- Sr₃AsN(001) surface (P4₁22, No. 91), from the bulk band edges: ML-r2SCAN meta-GGA E_vac − E_VBM 2.24 eV